Estimates, from a fitted model

ML-estimated lattice parameter c [Å]:
CeScPd [P-62m] | 4.39
KBaAs [P63/mmc] | 7.7
RbTeCu [P63/mmc] | 9.6
Ni2P3 [R-3m] | 12.3
SmPdIn [P-62m] | 3.87
TiVNC [P63/mmc] | 9.9
Na2NiV2O7 [P-421m] | 6.2
SrGdO3 [R-3c] | 14.3
Ba2.4Sr0.6PrIr2O8.5 [P63/mmc] | 15.2
Eu26Ru8Sn9 [P4/mbm] | 7.4
Cu6SnWS8 [P63mc] | 9.3
Sb2Ga5 [I4/mmm] | 14.9
Ag2Sr0.99Ba0.01SnS4 [I-42m] | 8.5
Ba13B6Sb12H8 [P63/m] | 9.7
La3Ag0.82Sn0.96Ge0.04S7 [P63] | 6.0
NaBe4V3O12 [R3] | 10.6